# Properties predicted by machine learning for known or invented materials (not first-principles results)

orthorhombic Zr₁₁C₂N₆F₄ (Pmn2₁, orthorhombic) was studied in ML-r2SCAN, where its transverse sound speed equals 3.84 km/s.